Calculated results with some random noise added

{"compound": "germanium", "system": "Ga on Ge's site next to In on Ge's site", "method": "approximate HSE06", "transition level below conduction band (-1/-2) [eV]": 0.66}
{"compound": "monoclinic ZrO2", "space_group": "P21/c", "system": "complex of a C_O substitution and a F_i interstitial", "method": "approximate HSE06", "remark": "C_O–F_i(0) can rearrange into a lower defect; the host may rearrange around C_O–F_i(0); C_O–F_i(-1) can rearrange into a lower defect; the host may rearrange around C_O–F_i(-1); C_O–F_i can rearrange into a lower defect", "distance of the 0/-1 level below the conduction band [eV]": 1.45}
{"compound": "rutile GeO2", "system": "Ga_Ge-N_O complex", "method": "approximate HSE06", "transition level below conduction band (-1/-2) [eV]": 1.06}
{"compound": "MgO", "space_group": "Fm-3m", "system": "nearest-neighbour configuration of an empty Mg lattice site and N occupying one O site", "method": "approximate HSE06", "remark": "N_O–v_Mg can rearrange into a lower defect", "-1/-2 level below the conduction band minimum [eV]": 4.45}